Note: every value here is a machine-learned estimate of the named method's result; none was calculated or measured. Some random noise has been added.

For one cobalt atom in an interstitial position held at the vacancy-dopant cluster Se3V in elemental silicon-I, the attachment energy (one extra neutral interstitial joining a neutral cluster, positive if bound) at the estimated HSE level of theory is 1.9 eV.
Checked the estimated r²SCAN dopant segregation energy (positive if the dopant prefers the semiconductor interior to every interface site) for the YGa6 (relaxed from COD 1523759)/Si(111) interface with beryllium substituting for Si (remark: an idealized interface) and got -1.22 eV.
Estimated HSE puts the E_bind (positive = bound) for neutral defects for a vacancy of O next to interstitial Fe in monoclinic HfO2 (P21/c) at about 1.6 eV.
The estimated r2SCAN+rVV10 functional places the relaxed work of adhesion for an overlayer of Al3Sc(111) on Ta2C(0001) with a sheet density of 2.8e14 oxygen atoms per cm² at the buried interface (remark: this method has passed no lab check, and failed one on pairs that react) at 3.31 J/m².
If estimated r2SCAN+rVV10 is used for Co(0001)/ZrSiO4(100) with 6.3 atoms of oxygen per square nanometre between film and substrate (remark: this method failed a lab check: a work of adhesion's change between two substrates), the resulting impurity-modified work of separation is about 0.6 J/m².
The estimated HSE result for the E_bind (energy cost of separating the pair) for neutral pair from neutral constituents of substitutional Se on the Si site adjacent to Pd in an interstitial position in zinc-blende Si₀.₅Ge₀.₅ (F-43m, cubic, ordered alloy) is 0.71 eV.
The estimated r²SCAN functional places the relaxed separation energy per unit area for baddeleyite-structured HfO2(-111) covered first with hydrogen at an areal density of 10.7 nm^-2 and then with TiAl(101) (remark: not checked against measurements) at about 0.4 J/m².
